Estimates for ideal, clean interfaces

{"formula": "cubic HoTe(100)/cubic ZrC(100)", "xc": "surrogate r2SCAN+rVV10", "work of separation [J/m²]": 1.18}
{"formula": "hexagonal InGaO3(11-20)/monoclinic Ga2O3(100)", "xc": "surrogate r2SCAN+rVV10", "work of separation [J/m²]": 1.11}
{"formula": "tetragonal AgAuF4(110)/cubic SrTiO3(110)", "xc": "surrogate r2SCAN+rVV10", "work of separation [J/m²]": 0.65}
{"formula": "cubic Cu3TaS4(110)/orthorhombic YScO3(100)", "xc": "surrogate r2SCAN+rVV10", "work of separation [J/m²]": 1.11}